Learned estimates of DFT results for possibly hypothetical materials.

triclinic CoV3(PO4)6 [P1] | ML-r2SCAN+U shifted to the HSE06 gap | optical birefringence (λ → ∞) 0.045
Ca2Sc3TiS8 [R-3m] | ML-r2SCAN shifted to the HSE06 gap | optical birefringence (λ → ∞) 0.093
Rb3Tl2Cl9 [P-3m1] | ML-r2SCAN+rVV10 shifted to the HSE06 gap | optical birefringence (λ → ∞) 0.0077
orthorhombic Y3TaO7 [Cmcm] | ML-r2SCAN shifted to the HSE06 gap | optical birefringence (λ → ∞) 0.035
triclinic Ba8Sr3CuW4O24 [P-1] | ML-r2SCAN shifted to the HSE06 gap | optical birefringence (λ → ∞) 0.028
rhombohedral Zn3Si3Sn2GeO15 [R-3m] | ML-r2SCAN shifted to the HSE06 gap | optical birefringence (λ → ∞) 0.0272
monoclinic Zr2Sc2Te2Pb2O15 [Cc] | ML-r2SCAN shifted to the HSE06 gap | optical birefringence (λ → ∞) 0.032
monoclinic BaThS4 [P2_1] | ML-r2SCAN shifted to the HSE06 gap | optical birefringence (λ → ∞) 0.138
trigonal MgCdBiSe3F [P3] | ML-r2SCAN+rVV10 shifted to the HSE06 gap | optical birefringence (λ → ∞) 0.220
trigonal TlScW2O8 [P-3m1] | ML-r2SCAN shifted to the HSE06 gap | optical birefringence (λ → ∞) 0.029
tetragonal AlTi2O5F [I4/m] | ML-r2SCAN shifted to the HSE06 gap | optical birefringence (λ → ∞) 0.124
triclinic C16H20N2OAs [P-1] | ML-r2SCAN+rVV10 shifted to the HSE06 gap | optical birefringence (λ → ∞) 0.36
rhombohedral CsSnSb [R3m] | ML-r2SCAN+rVV10 shifted to the HSE06 gap | optical birefringence (λ → ∞) 0.51
monoclinic SnF4 [P2_1/c] | ML-r2SCAN+rVV10 shifted to the HSE06 gap | optical birefringence (λ → ∞) 0.032
monoclinic BiBrF2 [Cm] | ML-r2SCAN+rVV10 shifted to the HSE06 gap | optical birefringence (λ → ∞) 0.119
triclinic Sr3Mg5Si8O24 [P1] | ML-r2SCAN shifted to the HSE06 gap | optical birefringence (λ → ∞) 0.0160
monoclinic Ba3Rh10GeO20 [C2/m] | ML-r2SCAN shifted to the HSE06 gap | optical birefringence (λ → ∞) 0.133
trigonal BaLaTb2Ta3O13 [P3] | ML-r2SCAN shifted to the HSE06 gap | optical birefringence (λ → ∞) 0.068
Rb2F13 [P-1] | ML-r2SCAN shifted to the HSE06 gap | optical birefringence (λ → ∞) 0.40
triclinic CrInSiAs4Se11 [P-1] | ML-r2SCAN+rVV10 shifted to the HSE06 gap | optical birefringence (λ → ∞) 0.30
monoclinic Cs3AcBi2Te6 [C2/m] | ML-r2SCAN shifted to the HSE06 gap + SOC | optical birefringence (λ → ∞) 0.35
NaLiBeF4 [Pnma] | ML-r2SCAN shifted to the HSE06 gap | optical birefringence (λ → ∞) 0.0034
BaSrOS [Cmcm] | ML-r2SCAN+rVV10 shifted to the HSE06 gap | optical birefringence (λ → ∞) 0.056
rhombohedral Na2NbSbF12 [R3m] | ML-r2SCAN shifted to the HSE06 gap | optical birefringence (λ → ∞) 0.0088
triclinic C14H28Al3N6O20P4 [P-1] | ML-r2SCAN+rVV10 shifted to the HSE06 gap | optical birefringence (λ → ∞) 0.097
monoclinic ordered Cs0.5Rb1.5TlI3 [C2/m] | ML-r2SCAN+rVV10 shifted to the HSE06 gap | optical birefringence (λ → ∞) 0.0082
orthorhombic Lu3SbO7 [Cmcm] | ML-r2SCAN shifted to the HSE06 gap | optical birefringence (λ → ∞) 0.0164
NaScV2S6 [Fdd2] | ML-r2SCAN shifted to the HSE06 gap | optical birefringence (λ → ∞) 0.46
RbLiTeCl6 [P312] | ML-r2SCAN+rVV10 shifted to the HSE06 gap | optical birefringence (λ → ∞) 0.0183
triclinic C4H20MnN4Se18V6 [P-1] | ML-r2SCAN+U+rVV10 shifted to the HSE06 gap | optical birefringence (λ → ∞) 0.218
tetragonal Ag2AuSbS4 [I-4] | ML-r2SCAN shifted to the HSE06 gap | optical birefringence (λ → ∞) 0.091
monoclinic Cs2Mo2O7 [P2/c] | ML-r2SCAN shifted to the HSE06 gap | optical birefringence (λ → ∞) 0.071